A fitted model's guesses for known or invented materials (not simulated directly)

ML-r²SCAN run on Y₂Ge₄Pd₅Rh₅ [I4/m] finished: reflectance (450 nm) = 49.9 %
ML-r²SCAN run on Ta₈Se [P4₂/mnm] finished: reflectance (450 nm) = 51.9 %
ML-r²SCAN run on Ba₂CuAg₃Sn₄ [P4̄m2] finished: reflectance (450 nm) = 40.4 %
ML-r²SCAN run on KRbAg6Ir4O12 [C2/m] finished: reflectance (450 nm) = 23.3 %